Estimates only: a machine-learned model predicted what each named method would give, and no value below is a calculation or measurement. Some random noise has been added.

The estimated HSE06 result for the pair dissociation energy (energy needed to split the neutral pair into isolated neutral defects) of the S_O substitutional defect with one Bi atom in place of a host Ga atom as its nearest neighbour in Ga2O3 is 0.0 eV.
In the case of a complex of a single Cu interstitial and an interstitial Sc atom at nearest-neighbour separation in silicon, the neutral complex binding energy from estimated HSE06 is 0.76 eV.
Here the defect-pair binding energy (all species neutral, positive for attraction) for O at an interstitial site directly beside Au at an interstitial site in bulk hexagonal BN is given by estimated HSE06 as 1.7 eV.
According to estimated HSE06, the pair binding strength (energy by which the neutral pair lies below its separate neutral constituents) for one Pt atom in place of a host Ge atom and Ta substituting for Ge side by side in SiGe, ordered as zinc blende (the real alloy is random) equals 1.7 eV.
The table lists the estimated r2SCAN segregation energy per atom (most stable interface position minus a position inside the semiconductor) for an interstitial vanadium atom at the interface of Si(110) with an overlayer of MoN (remark: an idealized interface) as about -1.6 eV.
Density functional theory with estimated r2SCAN puts the relaxed interfacial work of separation for the Re(0001)-on-MoO2(-101) (tugarinovite structure) interface carrying 3.7 atoms/nm² of N (remark: not checked against measurements) at about 1.51 J/m².
Result for the CuAu(101)-on-TaB(111) (CrB structure) interface carrying 7.4 atoms/nm² of F (remark: this method has passed no lab check, and failed one on pairs that react), estimated r2SCAN+rVV10 level, interfacial work of separation (both surfaces relaxed, impurity retained by the one that binds it more strongly): about 0.9 J/m2.
Here the defect-pair binding energy for a defect pair in SiGe with interstitial vanadium next to In on the Ge sublattice (remark: all defects neutral) is given by estimated HSE06 as 1.5 eV.
Q: What is the estimated HSE06 neutral-pair binding energy for a single Nb interstitial next to one Nb atom in an interstitial position in bulk 2H-WSe2? A: 2.31 eV.
When a single Ba atom replacing Si directly beside the Cd-on-Ge substitution in SiGe is treated with estimated HSE06, the pair binding strength (energy by which the neutral pair lies below its separate neutral constituents) is 1.78 eV.
Modelling the Y5Ge3/Si(111) interface with a single Zr interstitial (remark: an idealized interface) with estimated r2SCAN, one finds that the best-site segregation energy is about -2.0 eV.
For the Li_Si substitutional defect paired with vanadium occupying one Si site at nearest-neighbour distance in silicon, the estimated HSE06 neutral-pair binding energy is 2.8 eV.
